Surrogate-model predictions

{"formula": "hexagonal Na3Sb (10-10)/rhombohedral Sb2TeSe2 (0001)", "xc": "ML-estimated r²SCAN+rVV10", "work of separation W_sep [J/m²]": 0.32}
{"formula": "cubic Ir (110)/β-Ba2TiO4 (10-1)", "xc": "ML-estimated r²SCAN+rVV10", "remark": "this method failed a lab check: work of separation", "work of separation W_sep [J/m²]": 1.62}
{"formula": "R-3 La4Ti3O12(10-14) on P4/nmm LiOH(001)", "xc": "ML-estimated r²SCAN+rVV10", "work of separation W_sep [J/m²]": 0.64}
{"formula": "hexagonal Zr (10-11)/hexagonal Co (0001)", "xc": "ML-estimated r²SCAN+rVV10", "work of separation W_sep [J/m²]": 4.34}